Surrogate-model predictions

estimated r2SCAN+rVV10 run on Mo-terminated Mo₂B(001) with a CuPd(110) overlayer (remark: this method has passed no lab check, and failed one on pairs that react) finished: work of separation = 4.42 J/m2
estimated r2SCAN+rVV10 run on cubic ScS(100) on a tetragonal SrWO₄(112) substrate (remark: this method failed a lab check: work of separation) finished: work of separation = 0.82 J/m2
estimated r2SCAN+rVV10 run on orthorhombic CaTiO₃(100) on a M'-type GdTaO₄(001) substrate finished: work of separation = 1.62 J/m2
estimated r2SCAN+rVV10 run on Fm-3m Ni(111) on F-43m SiGe(110) (remark: this method failed a lab check: work of separation) finished: work of separation = 3.31 J/m2
estimated r2SCAN+rVV10 run on β-gallia-type Al₂O₃(100) with an Y(0001) overlayer (remark: this method failed a lab check: a work of adhesion's change between two substrates) finished: work of separation = 0.91 J/m2
estimated r2SCAN+rVV10 run on P6/mmm MgB2(10-10) on I-42d ZnSnSb2(101) (remark: this method failed a lab check: work of separation) finished: work of separation = 1.59 J/m2
estimated r2SCAN+rVV10 run on β-Co(111) on a tetragonal TiAl₃(001) substrate finished: work of separation = 4.17 J/m2
estimated r2SCAN+rVV10 run on P-3m1 Ta2C(10-10) on Fm-3m InTe(111) finished: work of separation = 2.5 J/m2
estimated r2SCAN+rVV10 run on P6/mmm YCu5(0001) on Fm-3m Pb(111) finished: work of separation = 1.86 J/m2
estimated r2SCAN+rVV10 run on α-Co₂Si(100) on a K2NiF4-type Ba₂ZrS₄(001) substrate (remark: this method failed a lab check: work of separation) finished: work of separation = 1.93 J/m2
estimated r2SCAN+rVV10 run on hexagonal YSi₂(101̄1) on a cubic SrS(100) substrate (remark: this method failed a lab check: work of separation) finished: work of separation = 0.5 J/m2
estimated r2SCAN+rVV10 run on trigonal CuScS₂(112̄0) on a cubic antiperovskite Na₃OCl(100) substrate finished: work of separation = 1.83 J/m2
estimated r2SCAN+rVV10 run on orthorhombic Cu₂SnTe₃(010) on an A15 Nb₃Au(110) substrate finished: work of separation = 2.66 J/m2
estimated r2SCAN+rVV10 run on orthorhombic perovskite KNbO₃(100) on an orthorhombic CaCl₂(010) substrate finished: work of separation = 0.31 J/m2
estimated r2SCAN+rVV10 run on Fm-3m ScS(100) on Pm-3n V3Si(100) finished: work of separation = 1.92 J/m2
estimated r2SCAN+rVV10 run on Ta-terminated Ta₂N(101̄1) with a Ni(111) overlayer (remark: this method has passed no lab check, and failed one on pairs that react) finished: work of separation = 4.74 J/m2